Estimates for ideal, clean interfaces

Crystal, Method, Remark, Work of separation W_sep [J/m²]
Fm-3m YN(100) on Fd-3m Co3O4(100), surrogate r2SCAN+rVV10, -, 2.7
bcc V (100) on rhombohedral RbLuS2 (0001), surrogate r2SCAN+rVV10, this method failed a lab check: work of separation, 0.3
tetragonal Mn2Au (110) on β-Zr2N2S (0001), surrogate r2SCAN+rVV10, this method failed a lab check: work of separation, 1.8
cubic Fe (100) on 1:2 ordered perovskite Ba3MgNb2O9 (0001), surrogate r2SCAN+rVV10, this method failed a lab check: work of separation, 1
Heusler Co2MnGe (110) on AuCu3-type TmIn3 (110), surrogate r2SCAN+rVV10, -, 2.5
Pnma LaGaO3(110) on Pna21 MgSiN2(010), surrogate r2SCAN+rVV10, -, 2.2
Na(110) on ScPO4(100) (zircon structure), surrogate r2SCAN+rVV10, this method failed a lab check: a work of adhesion's change between two substrates, 0.7
tetragonal Nb3Si (100) on orthorhombic AlGaN2 (100) [wurtzite (11-20)], surrogate r2SCAN+rVV10, this method failed a lab check: work of separation, 3
cubic Pd3Sn (111) on hexagonal perovskite Ba5Ta4O15 (0001), surrogate r2SCAN+rVV10, this method failed a lab check: work of separation, 0.8
Cmcm YGe(010) on P42/mnm TiO2(100), surrogate r2SCAN+rVV10, this method failed a lab check: work of separation, 1.7
hexagonal PrBr3 (10-10) on rhombohedral NaYS2 (0001), surrogate r2SCAN+rVV10, -, 0.2
MoO2 (010)/Ag (001) interface, surrogate r2SCAN+rVV10, "this method has passed no lab check, and failed one on pairs that react", 0.8
cubic CoGa (110) on cubic Ir3Ge7 (110), surrogate r2SCAN+rVV10, -, 2.8
R-3m RbTbS2(10-11) on P42/mnm SnO2(100), surrogate r2SCAN+rVV10, -, 0.5
R-3m PtCoO2(0001) on Cmcm BaPd(010), surrogate r2SCAN+rVV10, -, 3.3
monoclinic MoO2 (010) on hexagonal SrPd5 (0001), surrogate r2SCAN+rVV10, -, 1.9